Machine-learning estimates, not calculations

L12 VRh₃(110) grown on cubic LaNi₂(110) | ML-estimated r2SCAN+rVV10 | work of separation: 4.37 J m-2
orthorhombic CrB(010) grown on monoclinic Ag₂SiS₃(001) | ML-estimated r2SCAN+rVV10 (remark: this method failed a lab check: work of separation) | work of separation: 2.07 J m-2
hexagonal WC(101̄0) grown on tetragonal Mo₅Ge₃(110) | ML-estimated r2SCAN+rVV10 | work of separation: 4.33 J m-2
cubic TiN(100) grown on tetragonal YB₄(100) | ML-estimated r2SCAN+rVV10 | work of separation: 1.5 J m-2